Surrogate-model predictions

NiGe(001)/VB(111) interface | ML-predicted r²SCAN+rVV10 | ideal work of separation (W_sep): 3.28 J/m²
P6/mmm TiB2(10-11) on Fm-3m MgO(100) | ML-predicted r²SCAN+rVV10 (remark: this method failed a lab check: work of separation) | ideal work of separation (W_sep): 0.84 J/m²
Rb2O(110)/SiGe(110) interface | ML-predicted r²SCAN+rVV10 | ideal work of separation (W_sep): 1.36 J/m²
HfSe2(0001)/CaCrO4(100) interface | ML-predicted r²SCAN+rVV10 | ideal work of separation (W_sep): 0.3 J/m²
Zr(0001) coating on Hf-terminated orthorhombic perovskite-structured SrHfO3(101) | ML-predicted r²SCAN+rVV10 (remark: this method failed a lab check: a work of adhesion's change between two substrates) | separation work: 1.99 J/m²
Sr(001) coating on delafossite-structured PtCoO2(11−20) | ML-predicted r²SCAN+rVV10 (remark: this method has passed no lab check, and failed one on pairs that react) | separation work: 2.56 J/m²
LaB6(111)/TmTl(111) interface | ML-predicted r²SCAN+rVV10 | ideal work of separation (W_sep): 1.84 J/m²
Zn(0001)/Ti3B4(001) interface | ML-predicted r²SCAN+rVV10 | ideal work of separation (W_sep): 2.88 J/m²